Machine-learning estimates, not calculations

formula, functional, remark, work of separation [J/m²]
Fm-3m Cu(111) on Pm-3n Nb3Pt(110), estimated r2SCAN+rVV10, -, 3.6
R32 Ni3Se2(10-11) on P63/mmc YCuO2(11-20), estimated r2SCAN+rVV10, this method failed a lab check: work of separation, 0.9
P4/nmm CaHBr(001) on P-3m1 MgBr2(0001), estimated r2SCAN+rVV10, -, 0.2
P21/c As2S3(010) on P42/mnm MnO2(100), estimated r2SCAN+rVV10, -, 0.5
Cmcm V2B3(010) on Pm-3m HoHg(100), estimated r2SCAN+rVV10, -, 3.3
P-62m Pt2Ge(11-21) on P63/mmc Ti3Al(0001), estimated r2SCAN+rVV10, -, 4.5
P6/mmm TaB2(0001) on Im-3m Mo(110), estimated r2SCAN+rVV10, -, 5.7
P6/mmm LaCu2(10-10) on Fm-3m Pt(111), estimated r2SCAN+rVV10, -, 4.1
Fd-3m LaNi2(100) on Pnma SrNbO3(010), estimated r2SCAN+rVV10, -, 2.2
Fd-3m ZrMo2(110) on P63/mmc Ti2InN(0001), estimated r2SCAN+rVV10, -, 4.2
Im-3m Li(110) on P-31m Li2ZrF6(10-10), estimated r2SCAN+rVV10, this method failed a lab check: work of separation, 0.4
P3121 Te(10-10) on I4/mmm Na2HgO2(001), estimated r2SCAN+rVV10, -, 0.2
P-3m1 Ta2C(10-10) on P2/c ScTaO4(010), estimated r2SCAN+rVV10, this method failed a lab check: work of separation, 2.4
Fd-3m ScNi2(110) on Pm-3m LaPb3(100), estimated r2SCAN+rVV10, -, 2.7
Pnma PtGe(001) on Fm-3m ThGe(100), estimated r2SCAN+rVV10, -, 2
P63mc MgTe(10-10) on Fm-3m MgS(100), estimated r2SCAN+rVV10, -, 0.4